Estimates for ideal, clean interfaces

Co₂MnSi(110) covered by Ni₃Sn₄(201̄) / ML-estimated r2SCAN+rVV10 / work of separation: 2.71 J/m²
MgV₂O₆(001) covered by Bi₂S₃(100) / ML-estimated r2SCAN+rVV10 / work of separation: 0.33 J/m²
NaTmS₂(101̄4) covered by Nb₂Se(001) / ML-estimated r2SCAN+rVV10 (remark: this method failed a lab check: work of separation) / work of separation: 0.79 J/m²
TiB(101) covered by TaMoN(001) / ML-estimated r2SCAN+rVV10 / work of separation: 2.91 J/m²
CoGa(110) covered by Ti(101̄1) / ML-estimated r2SCAN+rVV10 / work of separation: 4.17 J/m²
IrGe₄(0001) covered by fcc Co(110) / ML-estimated r2SCAN+rVV10 / work of separation: 3.47 J/m²
Y(0001) on YVO4(110) (zircon structure) / ML-estimated r2SCAN+rVV10 (remark: this method failed a lab check: a work of adhesion's change between two substrates) / work of separation: 2.17 J/m²
Xe(111) covered by LuRh₂(100) / ML-estimated r2SCAN+rVV10 (remark: this method failed a lab check: work of separation) / work of separation: 0.27 J/m²
LaOF(100) covered by SrMg(110) / ML-estimated r2SCAN+rVV10 (remark: this method failed a lab check: work of separation) / work of separation: 1.21 J/m²
Al(110) covered by Mo₃Ge(100) / ML-estimated r2SCAN+rVV10 / work of separation: 3.92 J/m²
P63/mmc Ti(0001) on P3121 AlAsO4(0001) / ML-estimated r2SCAN+rVV10 (remark: this method failed a lab check: work of separation) / work of separation: 4.4 J/m²
Pm-3n W(110) on P63/mmc WSe2(0001) / ML-estimated r2SCAN+rVV10 (remark: this method failed a lab check: work of separation) / work of separation: 1.14 J/m²